Neural-network predictions for possibly hypothetical materials.

Crystal; Space group; Case; Theory; Result
Hf9 Pt3 S30 Sr2 U6; P3m1, No. 156; -; ML-r2SCAN; stiffness matrix element C33 81 GPa
Cr8 Rh1; I4/mmm, No. 139; -; ML-r2SCAN; stiffness matrix element C12 32 GPa
ordered Rb2HfTe1.5S1.5; P-31m, No. 162; -; ML-r²SCAN + SOC; linear spin-splitting coefficient of the conduction band 0.0000 eV Å
K5 S5 U1; C2/m, No. 12; -; ML-r²SCAN shifted to the HSE06 gap; α_dir(589 nm) 0.0 per μm
Ge1 H1 Na1 O4 Sr1; P21, No. 4; -; ML-r2SCAN; largest squared thickness coupling factor 0.16 %
VRu2Rh8Ir; I4/mmm; -; ML-r2SCAN; imaginary part of the interband dielectric function at 5 eV 4.88
Be8 Ge15 N32 Pb1 Zn8; P-4, No. 81; at 300 K; ML-r2SCAN; Γ_4ph as a percentage of Γ_total for heat-carrying phonons 2.39
K1 La1 S4 Sr2; P2/m, No. 10; -; ML-r²SCAN+rVV10 and r²SCAN; mean longitudinal optical phonon energy 34.1 meV